Machine-learning estimates, not calculations

## wurtzite GaN, nearest-neighbour configuration of Ag occupying one Ga site and a single Be atom replacing Ga
ML-predicted HSE06 results
pair binding energy for a Fermi level at mid-gap: -0.05 eV

## 3C-SiC, Zn_Si with a neighbouring V_Si carrying total charge 0
surrogate r2SCAN results
diffusion barrier: 5.15 eV

## monoclinic HfO2 [P21/c], Be on Hf's site next to Be on Hf's site
ML-predicted HSE06 results
remark: shallow levels aren't counted
depth of the -2/-4 level below the CBM: 3.42 eV

## rhombohedral perovskite LaAlO3, nearest-neighbor pair of substitutional Sr on the La sublattice and a C_O substitution
ML-estimated HSE06 results
binding energy (positive if they attract) (C_O(+4) + Sr_La(-1) → C_O–Sr_La(+3)): 0.8 eV

## bixbyite In2O3, Mo_In substitution next to an extra, interstitial N atom
ML-HSE06 results
association energy for Mo_In(+2) + N_i(-1) → Mo_In–N_i(+1): 1.86 eV

## fluorite CaF2, first-neighbour pair formed by the O-on-F substitution and the Zr_Ca substitutional defect
ML-HSE06 results
remark: shallow levels aren't counted
ε(+1/0) referenced to the valence band edge: 7.62 eV

## diamond cubic Si [Fd-3m], Sn at a site normally held by Si and Ag substituting for Si on neighbouring sites
ML-estimated HSE06 results
fixed-charge binding energy (q = 0): 0.29 eV

## wurtzite AlN [P63mc], Cl on the N sublattice next to B occupying one Al site
ML-HSE06 results
remark: shallow levels aren't counted
+2/+1 thermodynamic level below the CBM: 1.03 eV

## wurtzite BeO, complex of boron in place of one beryllium atom and a potassium atom occupying a beryllium site
estimated HSE06 results
remark: shallow levels aren't counted
-2/-4 thermodynamic level (from VBM): 8.76 eV

## rhombohedral LiTaO3, As_O bound to a nearest-neighbour O vacancy in charge state +1
ML-estimated r2SCAN results
migration enthalpy: 2.41 eV

## rutile TiO2 [P42/mnm], N on the O sublattice paired with Mo at a site normally held by Ti at nearest-neighbour distance
estimated HSE06 results
pair binding energy at total charge 0: 0.23 eV

## tetragonal ZrO2, interstitially diffusing As with charge +1
surrogate r2SCAN results
energy barrier for diffusion (excluding formation): 1.37 eV

## litharge-type SnO, nearest-neighbor pair of an extra, interstitial Cr atom and substitutional F on the O sublattice
ML-HSE06 results
binding energy (positive if they attract) (F_O(+1) + Cr_i(0) → F_O–Cr_i(+1)): 0.14 eV

## rutile SnO2, Li on the Sn sublattice adjacent to one H atom in an interstitial position
estimated HSE06 results
remark: shallow levels aren't counted
depth of the +2/+1 level below the CBM: 2.72 eV

## Si2N2O, Cl substituting N and migrating via a N vacancy in the +1 charge state, orthorhombic
ML-estimated HSE06 results
migration energy: 4.99 eV

## rock-salt MgO, nearest-neighbor pair of Na at a Mg site and a Cu atom occupying a Mg site
ML-estimated HSE06 results
complex binding energy, Cu_Mg(+1) + Na_Mg(-1) → Cu_Mg–Na_Mg(0): 0.59 eV

## InGaZnO₄ [P2/m], vanadium in an interstitial position paired with Na in an interstitial position, modeled as an ordered alloy
surrogate HSE results
E_b (Fermi level in the middle of the gap, positive if bound): -0.76 eV

## cubic BN, P in place of one B atom beside K substituting for B
ML-HSE06 results
remark: shallow levels aren't counted
+2/+1 charge-state transition energy above the VBM: 0.85 eV

## zinc-blende AlAs [F-43m], complex of N replacing an As atom and O in place of one As atom
estimated HSE06 results
binding energy (positive if they attract) (between neutral defects): 0.32 eV

## Hf0.5Zr0.5O2 in hafnia's polar orthorhombic form, with Hf and Zr in alternate (001) planes, Co_i defect adjacent to Si at a site normally held by O
estimated HSE06 results
complex binding energy for total charge +3: 0.72 eV

## zinc-blende GaP, S_P substitutional defect adjacent to an interstitial O atom
ML-estimated HSE06 results
binding energy (positive if they attract) (S_P(+1) + O_i(0) + 2 e⁻ → S_P–O_i(-1)): 0.15 eV

## zinc-blende SiGe [F-43m], bismuth on the germanium site paired with a Li_i interstitial, an ordered alloy
ML-estimated HSE06 results
binding energy of the 0 complex: 0.16 eV

## beta-Si3N4, single Ge atom replacing Si immediately neighbouring Sn substituting for Si
ML-estimated HSE06 results
energy lowering upon pairing, Ge_Si(0) + Sn_Si(-2) → Ge_Si–Sn_Si(-2): 0.07 eV

## quartz (SiO2) [P3221], F on the O sublattice and one As atom in place of a host O atom side by side
ML-predicted HSE06 results
charge-conserving binding energy for As_O(0) + F_O(+1) → As_O–F_O(+1): 0.92 eV

## rock-salt TaC, In on C moving with a neighbouring V_C
ML-estimated r2SCAN results
activation energy for migration: 5.05 eV

## Al2O3 [C2/m], interstitial F diffusion, θ-phase, charge +1
estimated r2SCAN results
energy barrier for diffusion (excluding formation): 1.39 eV

## diamond-cubic Ge [Fd-3m], As in place of one Ge atom paired with a Na atom at an interstitial site
surrogate HSE06 results
binding energy of the pair in charge state 0: 0.11 eV

## cubic CeO2, Sc on Ce's site next to Si on Ce's site
ML-HSE06 results
fixed-charge binding energy (q = +2): 0.65 eV

## wurtzite ZnO, complex of In replacing a Zn atom and Mn replacing a Zn atom
estimated HSE06 results
binding energy for In_Zn(+1) + Mn_Zn(0) → In_Zn–Mn_Zn(+1): 0.1 eV

## bulk 2H-MoS2, substitutional Ga on the Mo site immediately neighbouring the Mo vacancy
surrogate HSE06 results
association energy for Ga_Mo(-1) + v_Mo(0) → Ga_Mo–v_Mo(-1): 1.14 eV

## bulk 2H-WSe2, Lu_W-N_Se complex
ML-predicted HSE06 results
energy released by the reaction Lu_W(0) + N_Se(0) → Lu_W–N_Se(0): 0.79 eV

## tetragonal SrTiO3, C on O's site next to Cd on Ti's site
ML-predicted HSE06 results
remark: shallow levels aren't counted
-3/-4 thermodynamic level (from VBM): 2.98 eV